| compound | symmetry | system | theory | remark | formation energy (charge +1, Fermi level at VBM) [eV] |
|---|---|---|---|---|---|
| AgZn3GaS5 | P1 | Si on Ga's site, in the growth that favours it most | ML-r2SCAN with HSE06 band edges | further charges may be stable | -1.00 |
| ClNbF6 | R-3 | interstitial H, in the growth that favours it most | ML-r2SCAN with HSE06 band edges | further charges may be stable | -1.99 |
| HgBeSi2N4 | I-4, no. 82 | N vacancy, in the growth that favours it most | ML-r2SCAN with HSE06 band edges | further charges may be stable | 0.67 |
| GeSe2 (germanium diselenide) | I-42d, no. 122 | Ge interstitial, in the growth that favours it most | ML-r2SCAN with HSE06 band edges | further charges may be stable | 1.02 |
| Cd2YSbO6 | P21/c, no. 14 | Cd vacancy, in the growth that favours it most | ML-r2SCAN with HSE06 band edges | further charges may be stable | 3.22 |
| SrGaAlTe4 | P4/nbm, no. 125 | Te-on-Al antisite defect, in the growth that favours it most | ML-r2SCAN+rVV10 with HSE06 band edges | further charges may be stable | 0.55 |
| Mg3Be9MoP4N6 | P-62m, no. 189 | S on the P site, in the growth that favours it most | ML-r2SCAN with HSE06 band edges | further charges may be stable | 0.12 |
| Hf3Sn2Se8 | C2/m, no. 12 | N on the Se site, in the growth that favours it most | ML-r2SCAN+rVV10 with HSE06 band edges | further charges may be stable | 1.98 |
| BaHgSe2 | Pmc21, no. 26 | H interstitial defect, in the growth that favours it most | ML-r2SCAN+rVV10 with HSE06 band edges | further charges may be stable | 0.21 |
| Ag3PS4 (silver thiophosphate) | Pmn21, no. 31 | C on the S site, in the growth that favours it most | ML-r2SCAN with HSE06 band edges | further charges may be stable | 3.76 |
| CaMoO4 (calcium molybdate) | I41/a, no. 88 | H interstitial defect, in the growth that favours it most | ML-r2SCAN with HSE06 band edges | further charges may be stable | -1.98 |
| Bi3In5O12 | Ia-3d, no. 230 | F on the O site, in the growth that favours it most | ML-r2SCAN with HSE06 band edges | further charges may be stable | -1.90 |
| Sn2ZrTiO6 | R3m, no. 160 | Al on the Sn site, in the growth that favours it most | ML-r2SCAN with HSE06 band edges | further charges may be stable | -0.20 |
| MgSiP2 (magnesium silicon phosphide) | I-42d, no. 122 | H interstitial defect, in the growth that favours it most | ML-r2SCAN+rVV10 with HSE06 band edges | further charges may be stable | 0.38 |
| MgGa2GeP4 | I-42m, no. 121 | Mg vacancy, in the growth that favours it most | ML-r2SCAN with HSE06 band edges | further charges may be stable | 2.23 |
| Y2Te3 | Fddd | Mg on Y's site, in the growth that favours it most | ML-r2SCAN with HSE06 band edges | further charges may be stable | 1.45 |